Machine-learning estimates, not calculations

At the ML-estimated r2SCAN+rVV10 level, I4/mmm Ba2PbO4(001) on P42/mnm TiO2(100) shows a work of separation (WoS) of 0.46 J/m^2.
According to ML-estimated r2SCAN+rVV10, cubic ScNiBi(110)/cubic ScNiSb(110) has a work of separation (WoS) of 3.23 J/m^2.